Pd(001) on BaO-terminated BaTiO3(001) / ML-r2SCAN+rVV10 with HSE06 band edges / barrier height ΦBn: 1.8 eV
Pd(111) on Zr-terminated CaZrO3(010) / ML-r2SCAN+rVV10 with HSE06 band edges / barrier height ΦBn: 2.9 eV
Pb(111) on ZnGa2O4(001) / ML-r2SCAN+rVV10 with HSE06 band edges / barrier height ΦBn: 0.7 eV
Al3Sc(111) on C(110) (diamond structure) / ML-r2SCAN+rVV10 with HSE06 band edges / barrier height ΦBn: 4.1 eV
Cr(110) on Sn-terminated SrSnO3(010) / ML-r2SCAN+rVV10 with HSE06 band edges / barrier height ΦBn: 0.2 eV
Hf(0001) on SnO2(110) / ML-r2SCAN+rVV10 with HSE06 band edges / barrier height ΦBn: -0.5 eV
Cd(0001) on α-silicon nitride-type Si3N4(10−10) / ML-r2SCAN+rVV10 with HSE06 band edges / barrier height ΦBn: 3.9 eV
Cr(110) on zinc blende-type SiC(110) / ML-r2SCAN+rVV10 with HSE06 band edges / barrier height ΦBn: 0.5 eV
Pt(001) on α-cristobalite-type SiO2(111) / ML-r2SCAN+rVV10 with HSE06 band edges / barrier height ΦBn: 5.4 eV
Sn(100) on CaO(001) / ML-r2SCAN+rVV10 with HSE06 band edges / barrier height ΦBn: 2.6 eV
Pt3Sn(111) on KBr(110) / ML-r2SCAN+rVV10 with HSE06 band edges / barrier height ΦBn: 2.9 eV
Pb(001) on La2SiO5(100) / ML-r2SCAN+rVV10 with HSE06 band edges / barrier height ΦBn: 2.8 eV
NiAl(110) on ScPO4(100) (zircon structure) / ML-r2SCAN+rVV10 with HSE06 band edges / barrier height ΦBn: 2.0 eV
Cu(111) on TiO2(101) (anatase structure) / ML-r2SCAN+rVV10 with HSE06 band edges / barrier height ΦBn: 0.1 eV
Pd(001) on AlN(10−10) / ML-r2SCAN+rVV10 with HSE06 band edges / barrier height ΦBn: 3.6 eV
Ag(111) on Li2O(111) / ML-r2SCAN+rVV10 with HSE06 band edges / barrier height ΦBn: 5.1 eV
Zn(0001) on baddeleyite-type HfO2(111) / ML-r2SCAN+rVV10 with HSE06 band edges / barrier height ΦBn: 1.5 eV
CuPd(110) on MgAl2O4(001) (spinel structure) / ML-r2SCAN+rVV10 with HSE06 band edges / barrier height ΦBn: 3.6 eV
NiAl(110) on LiCl(001) / ML-r2SCAN+rVV10 with HSE06 band edges / barrier height ΦBn: 4.5 eV
NiAl(110) on Ta2O5(100) / ML-r2SCAN+rVV10 with HSE06 band edges / barrier height ΦBn: 0.6 eV
RuAl(110) on B2O3(01−11) / ML-r2SCAN+rVV10 with HSE06 band edges / barrier height ΦBn: 3.3 eV
RuAl(110) on HfGeO4(001) (scheelite structure) / ML-r2SCAN+rVV10 with HSE06 band edges / barrier height ΦBn: 2.0 eV
Ba(110) on BaSO4(001) (baryte structure) / ML-r2SCAN+rVV10 with HSE06 band edges / barrier height ΦBn: 1.8 eV
Sc(0001) on NaTaO3(120) / ML-r2SCAN+rVV10 with HSE06 band edges / barrier height ΦBn: -0.1 eV
Cr(110) on GeO2(100) (rutile structure) / ML-r2SCAN+rVV10 with HSE06 band edges / barrier height ΦBn: 0.2 eV
Au(111) on MgTiO3(0001) (ilmenite structure) / ML-r2SCAN+rVV10 with HSE06 band edges / barrier height ΦBn: 3.3 eV
CuAu(101) on CaO(001) (rock salt structure) / ML-r2SCAN+rVV10 with HSE06 band edges / barrier height ΦBn: 3.2 eV
Ir(001) on PbWO4(101) / ML-r2SCAN+rVV10 with HSE06 band edges / barrier height ΦBn: 2.4 eV
Ru(0001) on ZrO2-ended BaZrO3(001) (cubic perovskite structure) / ML-r2SCAN+rVV10 with HSE06 band edges / barrier height ΦBn: 1.8 eV
Pt(111) on SnO2(101) (rutile structure) / ML-r2SCAN+rVV10 with HSE06 band edges / barrier height ΦBn: 0.5 eV
Rh(111) on KCl(001) / ML-r2SCAN+rVV10 with HSE06 band edges / barrier height ΦBn: 2.9 eV
TiN(001) on LaAlO3(10−10) / ML-r2SCAN+rVV10 with HSE06 band edges / barrier height ΦBn: 0.9 eV